- cubic BaYbMgAsO6 [F-43m], neutral V_O, O-rich regime: ML-r2SCAN meta-GGA formation energy 3.60 eV
- tetragonal magnesium selenide [I4/m], neutral V_Se, Se-rich regime: ML-r2SCAN meta-GGA formation energy 4.17 eV
- cubic ZnV2O4 [Fd-3m], neutral Vac_O, O-rich regime: ML-r2SCAN meta-GGA formation energy 5.41 eV
- MnNi2O4 [Fd-3m], neutral O vacancy, O-rich: ML-r2SCAN+U formation energy 3.71 eV
- Hf6Al3IrO10 [P4mm], neutral Ir vacancy, Ir-rich: ML-r2SCAN meta-GGA formation energy 2.64 eV
- orthorhombic CaMg [Cmcm], neutral V_Ca, Ca-rich regime: ML-r2SCAN meta-GGA formation energy 1.45 eV
- orthorhombic mercury(II) chromate [Cmcm], neutral V_Hg, Hg-rich regime: ML-r2SCAN meta-GGA formation energy 3.55 eV
- SrRuS3 [Pnma], neutral S vacancy, S-rich: ML-r2SCAN meta-GGA formation energy 1.99 eV
- triclinic CaV4O10 [P-1], neutral Vac_Ca, Ca-rich regime: ML-r2SCAN+U formation energy 7.58 eV
- orthorhombic Mg6Rh [Pnma], neutral V_Mg, Mg-rich regime: ML-r2SCAN meta-GGA formation energy 0.97 eV
- cubic RuRhAlSi [F-43m], neutral V_Si, Si-rich regime: ML-r2SCAN meta-GGA formation energy 0.64 eV
- NiAs2O6 [P42/mnm], neutral O vacancy, O-rich: ML-r2SCAN meta-GGA formation energy 3.44 eV